Estimated by a model fitted to DFT

- Pm-3m Ti3AlC(100) on P-3m1 SrMg2Sb2(0001): ML-estimated r2SCAN+rVV10 (remark: this method failed a lab check: work of separation) W_sep 1.6 J/m^2
- LuS (100)/YbIn (100) interface: ML-estimated r2SCAN+rVV10 W_sep 1.47 J/m^2